Formula & Functional & Remark & E$_c$ − E$_F$ at the interface [eV] \\
\hline
TiPt8 on AlGaN2(0001) & ML-r2SCAN with HSE06 band edges & this method failed a lab check & 2.48 \\